Rough figures, taken from calculations and perturbed at random.

[approximate HSE06] The (−1/0) thermodynamic transition level below the conduction band edge for the Fe_Ga-F_i associate in hexagonal GaN (remark: Fe_Ga–F_i can rearrange into a lower defect) is about 2.6 eV.
For F on Te's site next to a vacancy of Cd in zinc-blende CdTe (F-43m), the (−1/+1) thermodynamic transition level below the conduction band edge at the approximate HSE06 level of theory is 0.62 eV.
For the Sn_In-F_i associate in monoclinic ZnGaInO4 (P2/m, alloy with ordered site occupancy) (remark: Sn_In–F_i(+2) can rearrange into a lower defect; Sn_In–F_i(+1) is lower with its parts further apart; the host may rearrange around Sn_In–F_i(+1); Sn_In–F_i can rearrange into a lower defect), the (+1/+2) thermodynamic transition level below the conduction band edge expected from approximate HSE06 is about 2.30 eV.
The approximate PBE0 (−1/+1) thermodynamic transition level below the conduction band edge for Sn on Ga's site next to a vacancy of O in beta-Ga2O3 (C2/m) (remark: at or just beyond a band edge in HSE06) is about -0.05 eV.
What does approximate HSE06 give for the (−1/0) thermodynamic transition level below the conduction band edge of P on Se's site in 2H-WSe2 (P63/mmc)? 1.65 eV.
The value we adopt for the approximate HSE06 (−1/0) thermodynamic transition level below the conduction band edge of Ga on Si's site next to interstitial O in 4H-SiC (P63mc) is 1.26 eV.
Turning to the Mg_C-V_C associate in cubic diamond (C) (remark: Mg_C–v_C(-3) may not be converged), the approximate HSE06 (−3/−2) thermodynamic transition level below the conduction band edge amounts to about 0.35 eV.
The approximate HSE06 functional places the (−2/−1) thermodynamic transition level below the conduction band edge for Hf on Al's site next to a vacancy of Al in θ-Al2O3 (C2/m) at 4.7 eV.
What does approximate HSE06 give for the (−1/+1) thermodynamic transition level below the conduction band edge of the S_O-F_i associate in monoclinic HfO2 (remark: S_O–F_i can rearrange into a lower defect)? about 3.89 eV.
Based on approximate HSE06, the (0/+2) thermodynamic transition level below the conduction band edge for Zr on Ga's site next to interstitial H in β-Ga2O3 (C2/m) is estimated at 0.86 eV.
If you need the (−1/+1) thermodynamic transition level below the conduction band edge for the Ga_Mg-Ti_Mg associate in rock-salt MgO, approximate HSE06 gives 0.3 eV.
When the N_O-V_O associate in theta-Al2O3 (remark: a lower state of N_O–v_O(+2) may be missing) is treated with approximate HSE06, the (+1/+2) thermodynamic transition level below the conduction band edge is about 5.4 eV.
